Surrogate-model predictions

{"formula": "h-BN", "case": "Na_i–In_B", "xc": "estimated HSE06", "binding energy (positive if they attract) (In_B(0) + Na_i(+1) → In_B–Na_i(+1)) [eV]": 0.71}
{"formula": "bixbyite In2O3", "sg": "Ia-3", "case": "Ba on In's site next to interstitial Mn", "xc": "ML-HSE06", "binding energy (positive if they attract) (Fermi level at the conduction band's bottom) [eV]": 0.53}
{"formula": "zinc-blende InP", "sg": "F-43m", "case": "O on P's site next to Y on In's site", "xc": "estimated HSE06", "binding energy (positive if they attract) (O_P(0) + Y_In(0) → O_P–Y_In(0)) [eV]": 0.63}
{"formula": "zinc-blende ZnSe", "sg": "F-43m", "case": "Fe_i–C_Zn", "xc": "estimated HSE06", "binding energy (positive if they attract) (between neutral defects) [eV]": 1.44}
{"formula": "4H-SiC", "case": "In_Si–As_Si", "xc": "ML-estimated HSE06", "binding energy (positive if they attract) (As_Si(+1) + In_Si(0) → As_Si–In_Si(+1)) [eV]": 0.08}
{"formula": "cubic GaAs", "case": "V_Ga–P_Ga", "xc": "ML-predicted HSE06", "binding energy (positive if they attract) (P_Ga(+2) + v_Ga(-3) → P_Ga–v_Ga(-1)) [eV]": 1.82}
{"formula": "alpha-Al2O3", "sg": "R-3c", "case": "Li_i–Nb_Al", "xc": "ML-predicted HSE06", "binding energy (positive if they attract) (Nb_Al(-1) + Li_i(+1) → Nb_Al–Li_i(0)) [eV]": 1.03}
{"formula": "monoclinic ZrO2", "case": "P_Zr–B_Zr", "xc": "ML-predicted HSE06", "binding energy (positive if they attract) (between neutral defects) [eV]": 4.29}
{"formula": "β-Ga2O3", "case": "H_i–C_Ga", "xc": "ML-predicted HSE06", "binding energy (positive if they attract) (Fermi level at the conduction band's bottom) [eV]": 1.85}
{"formula": "wurtzite GaN", "sg": "P63mc", "case": "Co_i–B_Ga", "xc": "ML-HSE06", "binding energy (positive if they attract) (B_Ga(0) + Co_i(+2) → B_Ga–Co_i(+2)) [eV]": 0.95}
{"formula": "o-HfO2", "sg": "Pca21", "case": "Ta_Hf–P_Hf", "xc": "ML-predicted HSE06", "binding energy (positive if they attract) (P_Hf(-3) + Ta_Hf(-5) → P_Hf–Ta_Hf(-8)) [eV]": -0.8}
{"formula": "tetragonal SrTiO3", "sg": "I4/mcm", "case": "Cd on Sr's site next to F on O's site", "xc": "ML-estimated HSE06", "binding energy (positive if they attract) (between neutral defects) [eV]": -0.02}
{"formula": "hexagonal La2O3", "sg": "P-3m1", "case": "vacancy of O next to interstitial Na", "xc": "estimated HSE06", "binding energy (positive if they attract) (v_O(+1) + Na_i(+1) → v_O–Na_i(+2)) [eV]": -0.03}
{"formula": "2H-WS2", "sg": "P63/mmc", "case": "Mo on W's site next to Si on W's site", "xc": "ML-predicted HSE06", "binding energy (positive if they attract) (Mo_W(0) + Si_W(0) → Mo_W–Si_W(0)) [eV]": -0.18}
{"formula": "rutile TiO2", "sg": "P42/mnm", "case": "Ca_Ti–C_Ti", "xc": "surrogate HSE06", "binding energy (positive if they attract) (between neutral defects) [eV]": 1.12}
{"formula": "monoclinic hafnium zirconium oxide (HfZrO4)", "sg": "Pc", "case": "P_Hf–Be_Zr, compositionally ordered alloy", "xc": "ML-predicted HSE06", "binding energy (positive if they attract) (between neutral defects) [eV]": 4.08}